# Properties predicted by machine learning for real and hypothetical materials (not calculations)

HfSn on top of GaN(10-10) by ML-r2SCAN with HSE06 band edges (remark: this method failed a lab check) -> ΦBn 0.5 eV
CrP2 on top of α-Ga2O3(0001) by ML-r2SCAN with HSE06 band edges (remark: this method failed a lab check) -> ΦBn 1.6 eV
LaPd3 on top of InGaAs2(110) by ML-r2SCAN with HSE06 band edges (remark: this method failed a lab check) -> ΦBn 0.0 eV
ScNi2Ga on top of Ga2AsSb(001) by ML-r2SCAN with HSE06 band edges (remark: this method failed a lab check) -> ΦBn -0.1 eV
Ti3SiC2 on AlGaN2(000-1) by ML-r2SCAN with HSE06 band edges (remark: this method failed a lab check) -> ΦBn 1.3 eV
Pd on F-terminated diamond(110) by ML-r2SCAN with HSE06 band edges (remark: this method failed a lab check) -> ΦBn 1.3 eV
Fe on top of InGaAs2(001) by ML-r2SCAN with HSE06 band edges (remark: this method failed a lab check) -> ΦBn -0.1 eV
Ta5Si3 on top of diamond(001) by ML-r2SCAN with HSE06 band edges (remark: this method failed a lab check) -> ΦBn 4.2 eV
V3B2 on top of H-terminated diamond(001) by ML-r2SCAN with HSE06 band edges (remark: this method failed a lab check) -> ΦBn 4.8 eV
RhTe2 on top of ZnO(000-1) by ML-r2SCAN with HSE06 band edges (remark: this method failed a lab check) -> ΦBn 1.7 eV
TaNi2 on top of Si(110) by ML-r2SCAN with HSE06 band edges (remark: this method failed a lab check) -> ΦBn 0.5 eV
ScNiGa2 on top of AlGaN2(0001) by ML-r2SCAN with HSE06 band edges (remark: this method failed a lab check) -> ΦBn 1.7 eV
Ca5Au3 on top of InAlAs2(110) by ML-r2SCAN with HSE06 band edges (remark: this method failed a lab check) -> ΦBn 0.3 eV
MoN on top of InGaAs2(001) by ML-r2SCAN with HSE06 band edges (remark: this method failed a lab check) -> ΦBn -0.1 eV
TaRh3 on diamond(111) by ML-r2SCAN with HSE06 band edges (remark: this method failed a lab check) -> ΦBn 4.3 eV
La3S4 on top of Ge(001) by ML-r2SCAN with HSE06 band edges (remark: this method failed a lab check) -> ΦBn 0.3 eV
Ta2Co on top of InP(001) by ML-r2SCAN with HSE06 band edges (remark: this method failed a lab check) -> ΦBn 0.4 eV
RhTe on top of β-Ga2O3(100) by ML-r2SCAN with HSE06 band edges (remark: this method failed a lab check) -> ΦBn 1.1 eV
V3Ge on top of c-BN(001) by ML-r2SCAN with HSE06 band edges (remark: this method failed a lab check) -> ΦBn 3.2 eV
Pt2Sn3 on top of BP(001) by ML-r2SCAN with HSE06 band edges (remark: this method failed a lab check) -> ΦBn 1.3 eV
Nb3Ir on top of GaN(0001) by ML-r2SCAN with HSE06 band edges (remark: this method failed a lab check) -> ΦBn 0.7 eV
NiAs2 on top of ZnO(0001) by ML-r2SCAN with HSE06 band edges (remark: this method failed a lab check) -> ΦBn -0.1 eV
Sc3RuC4 on InAlP2(110) by ML-r2SCAN with HSE06 band edges (remark: this method failed a lab check) -> ΦBn 0.9 eV
RhBi2 on Si(001), with segregated S by ML-r2SCAN with HSE06 band edges (remark: this method failed a lab check) -> ΦBn 0.5 eV